These calculated values have been blurred a little, so none is exact.

Based on approximate hybrid DFT (HSE06), the band offset shift (Al0.5Ga0.5As − GaAs) for Bi replacing As at the interface between Al0.5Ga0.5As and the GaAs(001) substrate (1.56×10¹⁴ per cm²) is estimated at about 0.0 eV.
The approximate hybrid DFT (HSE06) prediction for the band offset shift (AlAs − GaAs) of In_Al or In_Ga at the AlAs/GaAs(001) interface (1.56×10¹⁴ per cm²) is about 0.0 eV.
For Sc_Ga or Sc_In at the In0.5Ga0.5As/InP(001) interface (1.43×10¹⁴ per cm²), we find the approximate DFT (r2SCAN) band offset shift (In0.5Ga0.5As − InP) to be 0.01 eV.
Based on approximate DFT (r2SCAN), the band offset shift (Al0.25Ga0.75N − GaN) for H_i at the Al0.25Ga0.75N/GaN(0001) heterointerface (2.85×10¹⁴ per cm²) is estimated at -0.07 eV.
The predicted band offset shift (Ge − Si) for carbon occupying Ge or Si lattice sites at the interface of germanium on (001)-oriented silicon (1.69×10¹⁴ per cm²), using approximate DFT (r2SCAN), is about -0.04 eV.
